Machine-learning estimates, not calculations

Crystal; Theory; Work of separation per unit area [J m-2]
rhombohedral Bi(0001)/orthorhombic TaB(010); ML-estimated r²SCAN+rVV10; 1.88